| Crystal | Symmetry | Case | Theory | Energy to exchange two nearby atoms [eV] |
|---|---|---|---|---|
| Y5Zn24 | No. 217 | Zn/Y site exchange, charge: 0 | ML-r2SCAN | 2.19 |
| NiMo3 | Pnma | Mo and Ni on each other's sites, charge: 0 | ML-r2SCAN | 1.22 |
| ZnO | No. 160 | O/Zn site exchange, charge: 0 | ML-r2SCAN | 9.51 |
| LiGd3W3SiO16 | No. 9 | Si/W site exchange, charge: 0 | ML-r2SCAN | 1.65 |